formula & symmetry & system & theory & remark & result \\
\hline
β-(Al$_x$Ga$_{1-x}$)$_2$O$_3$ (x = 0.75)–β-AlIn$_x$Ga$_{1-x}$O$_3$ (x = 0.25) heterointerface (substrate: β-Ga$_2$O$_3$(010)) & - & - & an ML model of a dielectric-dependent hybrid + SOC & this method failed a lab check & E$_c$(β-AlIn$_{0.25}$Ga$_{0.75}$O$_3$) - E$_c$(β-Al$_{1.5}$Ga$_{0.5}$O$_3$) -0.8 eV \\
amorphous SiO$_2$/HfO$_2$ with a mixed-oxide dipole layer (75% B, 25% Dy) & - & - & ML-DFT (r2SCAN) & a learned potential made the glass; this method failed a lab check; the HfO2 is largely crystalline & V$_{th}$ shift -0.23 V \\
Ru$_3$GaAl$_2$ & Cmmm & - & ML-DFT (r2SCAN) & - & unscreened plasma frequency ω$_p$ from the r²SCAN functional 6.8 eV \\
TiAg$_2$ & P$\bar{3}$m1 & - & ML-DFT (r2SCAN) & - & formation energy 0.0 eV atom⁻¹ \\
glassy yttrium titanium oxynitride (Y$_{0.86}$Ti$_{0.14}$O$_{0.785}$N$_{0.523}$) & - & - & ML-r2SCAN+rVV10 & a learned potential made the glass & Young's modulus E 110 GPa \\
Au$_2$La & Imma & - & ML-DFT (r2SCAN) & - & predicted E$_{gap}$ 0.0 eV \\
Cs$_3$CeSb$_2$Te$_6$ & C2/m & - & ML-r2SCAN+rVV10 & - & predicted E$_{gap}$ 0.9 eV \\
Ni$_5$Al$_6$O$_{14}$ & Cmmm & cobalt substitutional on nickel, optimal growth conditions for forming the defect & ML-r2SCAN with HSE06 band edges & further charges may be stable & defect formation energy E^f for a mid-gap Fermi level 0.4 eV \\
Cu$_3$AlAs$_2$ & P3m1 & - & ML-r2SCAN+rVV10 & - & predicted E$_{gap}$ 0.0 eV \\
(CO$_2$)(YF$_3$)$_2$ & P$\bar{1}$ & - & ML-r2SCAN+rVV10 & - & formation energy -3.5 eV atom⁻¹ \\
glassy indium zinc gallium oxide (Zn/(In+Zn+Ga) = 0.22, Ga/(In+Zn+Ga) = 0.17) & - & - & ML-r2SCAN+rVV10 & a learned potential made the glass & per-atom formation energy -1.8 eV atom⁻¹ \\
Sc2V5GePt8 & R-3 & - & ML-DFT (r2SCAN) & - & plasma frequency ω$_p$ 1.7 eV \\
Sc$_2$ZnSi$_3$ & Fmmm & - & ML-r2SCAN, quasi-harmonic to first order & - & direction-averaged linear expansion coefficient α$_L$(300 K) computed with the r2SCAN functional 13 ×10⁻⁶ K⁻¹ \\
AlP$_{1-x}$Sb$_x$ (x = 0.6875)–Zn$_x$Cd$_{1-x}$Se (x = 0.4375) heterointerface (substrate: GaAs(001)) & - & - & ML-HSE06 + SOC & this method failed a lab check & E$_v$(AlP$_{0.3125}$Sb$_{0.6875}$) - E$_v$(Zn$_{0.4375}$Cd$_{0.5625}$Se) 1.2 eV \\
K(110) bonded to Mo-terminated cubic perovskite-structured SrMoO$_3$(001) & - & - & ML-r2SCAN+rVV10 & this method failed a lab check & interfacial work of separation 1.0 J/m^2 \\
ScVCo$_2$ & Fm$\bar{3}$m & - & ML-DFT (r2SCAN) & - & shear elastic modulus 76 GPa \\
Zr6C5 & P3112 & (11-21) surface & ML-RPBE & - & E$_{ad}$ of N using RPBE -2.5 eV \\
Ni$_2$UTeO$_8$ & P2$_1$/c & 300 K & ML-DFT (r2SCAN) & - & κ$_L$ (isotopically pure) 7 W m⁻¹ K⁻¹ \\
Mg$_2$Mn(CN$_2$)$_3$ (10$\bar{1}$0) surface & P$\bar{3}$m1 & from the bulk band edges & ML-DFT (r2SCAN) & - & E$_{vac}$ − E$_{VBM}$ 5.0 eV \\
Bi(0001) bonded to ZrO$_2$(111) (baddeleyite type) & - & - & ML-r2SCAN+rVV10 with HSE06 band edges & - & n-type barrier height 1.4 eV \\
glassy Hf$_{0.42}$Sr$_{0.32}$Y$_{0.14}$Al$_{0.12}$O$_x$ & - & - & ML-r2SCAN with HSE06's shift & a learned potential made the glass; this method failed a lab check & predicted Tauc gap energy E$_T$ 5.5 eV \\
Cs2Hg2Se5U & P2/c & (100) facet & ML-r2SCAN+rVV10 & - & E$_{surf}$ 0.3 J/m^2 \\
BaPd$_2$Ge$_4$S$_6$ (010) surface & P1 & from the bulk band edges & ML-DFT (r2SCAN) & - & E$_{vac}$ − E$_{VBM}$ 4.9 eV \\
Al0.5Ga0.5Sb/MgS0.5Se0.25Te0.25 on GaSb(110) & - & - & ML-HSE06 + SOC & this method failed a lab check & E$_c$(MgS$_{0.5}$Se$_{0.25}$Te$_{0.25}$) - E$_c$(Al$_{0.5}$Ga$_{0.5}$Sb) -0.2 eV \\
CaTiCl6 & P321 & - & ML-hybrid DFT (HSE06) & - & predicted E$_{gap}$ 3.5 eV \\
K8Ti3NbPb2O16 & Cm & - & ML-r2SCAN+U & - & B$_0$ 75 GPa \\
CdIn$_4$As$_4$Te & I4$_1$/amd & 300 K & ML-r2SCAN+rVV10 & - & κ$_L$ (isotopically pure) 6 W m⁻¹ K⁻¹ \\
PbPuF$_6$ & R$\bar{3}$m & - & ML-DFT (r2SCAN) & - & m$_e$* 23 m₀ \\
ZnSe–AlAs heterointerface (substrate: InP(001)) & - & - & ML-HSE06 + SOC & this method failed a lab check & E$_c$(AlAs) - E$_c$(ZnSe) 0.2 eV \\
ZrNb$_6$Sn (100) surface & Fm$\bar{3}$m & - & ML-DFT (r2SCAN) & - & E$_{surf}$ 2.1 J/m^2 \\
Cs2YPuSe4 & P2/m & - & ML-r2SCAN+rVV10 & - & predicted E$_{gap}$ 0.7 eV \\
PdAs$_2$(111) contact to GdTaO$_4$(010) & - & - & ML-r2SCAN+rVV10 with HSE06 band edges & this method failed a lab check; 4f levels left out & n-type barrier height 1.2 eV \\